Machine-learning estimates, not calculations

## P63/mmc Ti(0001) on I4/mmm Tb2O2Te(103)
estimated r²SCAN+rVV10 results
remark: this method failed a lab check: work of separation
work of separation: 2.25 J/m²

## LaZn5(11-21) on top of RbI(110)
estimated r²SCAN+rVV10 results
remark: this method failed a lab check: work of separation
work of separation: 0.4 J/m²

## ScSb(100) on top of RbErS2(0001)
estimated r²SCAN+rVV10 results
remark: this method failed a lab check: work of separation
work of separation: 0.24 J/m²

## LaZn5(10-10) on top of RhTe(10-10)
estimated r²SCAN+rVV10 results
work of separation: 2.17 J/m²

## ZrN(100) on top of CuSe2(001)
estimated r²SCAN+rVV10 results
work of separation: 1.91 J/m²

## NbGe2(0001) on top of Ho(10-11)
estimated r²SCAN+rVV10 results
work of separation: 3.07 J/m²

## TiW(111) [bcc (111)] on top of LuRh2(111)
estimated r²SCAN+rVV10 results
work of separation: 5.35 J/m²

## Ag(111)/B-ended ZrB2(0001) (aluminium diboride type) stack
estimated r²SCAN+rVV10 results
remark: this method has passed no lab check, and failed one on pairs that react
work of separation: 2.91 J/m²

## YIr2(100) on top of KF(100)
estimated r²SCAN+rVV10 results
remark: this method failed a lab check: work of separation
work of separation: 0.8 J/m²

## Ta5N6(0001) on top of ZnTe(111)B
estimated r²SCAN+rVV10 results
remark: this method failed a lab check: work of separation
work of separation: 1.88 J/m²

## Cmce Ba5Sb4(100) on F-43m GaAs(100)
estimated r²SCAN+rVV10 results
work of separation: 1.02 J/m²

## MgSiAs2(001) on top of As2O5(100)
estimated r²SCAN+rVV10 results
work of separation: 2.59 J/m²

## Bi(01-12) on top of BeO(11-20)
estimated r²SCAN+rVV10 results
remark: this method failed a lab check: work of separation
work of separation: 0.33 J/m²

## Be(0001) on Ta-ended TaB2(0001) (aluminium diboride structure)
estimated r²SCAN+rVV10 results
remark: this method has passed no lab check, and failed one on pairs that react
work of separation: 4.52 J/m²

## Ba3V2O8(01-12) on top of AlGaAs2(112) [zincblende (110)]
estimated r²SCAN+rVV10 results
work of separation: 1.09 J/m²

## WTe2(001) on top of Mo2GaC(10-12)
estimated r²SCAN+rVV10 results
work of separation: 1.1 J/m²

## P212121 BaGeO3(001) on R-3m CuGaO2(01-12)
estimated r²SCAN+rVV10 results
work of separation: 1.13 J/m²

## K3AuO(110) on top of Ca2AsI(10-14)
estimated r²SCAN+rVV10 results
work of separation: 0.53 J/m²

## P2/c YTaO4(001) on Pm-3m SrTiO3(110)
estimated r²SCAN+rVV10 results
work of separation: 1.79 J/m²

## NaMgF3(101) on top of Sr2ZnN2(001)
estimated r²SCAN+rVV10 results
work of separation: 1.78 J/m²

## PtIn2(111) on top of Ba3SnO(111)
estimated r²SCAN+rVV10 results
work of separation: 1.58 J/m²

## YB2(10-11) on top of LaNi2(111)
estimated r²SCAN+rVV10 results
work of separation: 2.29 J/m²

## P63/mmc AuSn(10-10) on Fm-3m HoTe(100)
estimated r²SCAN+rVV10 results
work of separation: 1.28 J/m²

## Fm-3m AgCl(100) on Fm-3m LiF(100)
estimated r²SCAN+rVV10 results
work of separation: 0.33 J/m²

## TaN(10-10) [P-6m2] on top of NbPd3(001)
estimated r²SCAN+rVV10 results
work of separation: 3.2 J/m²

## CuAu(101) on VSi2(11−21) (C40 structure)
estimated r²SCAN+rVV10 results
remark: this method has passed no lab check, and failed one on pairs that react
work of separation: 2.57 J/m²

## Cmcm NbB(001) on P63/mmc LaSeF(0001)
estimated r²SCAN+rVV10 results
remark: this method failed a lab check: work of separation
work of separation: 1.52 J/m²

## Pt2Si(101) on top of Pt2Ge(10-10)
estimated r²SCAN+rVV10 results
work of separation: 2.95 J/m²

## Zr2Se(110) on top of Co2Si(100)
estimated r²SCAN+rVV10 results
work of separation: 4.76 J/m²

## InTaO4(110) on top of SiS2(010)
estimated r²SCAN+rVV10 results
work of separation: 0.35 J/m²

## HfW2(100) on top of LaPb3(100)
estimated r²SCAN+rVV10 results
work of separation: 2.81 J/m²

## HfRu(100) on top of Ta2C(0001)
estimated r²SCAN+rVV10 results
work of separation: 5.74 J/m²